## glassy Ge₆₇Sb₃₃
ML-r2SCAN+rVV10 results
remark: a learned potential made the glass
tensile modulus: 55 GPa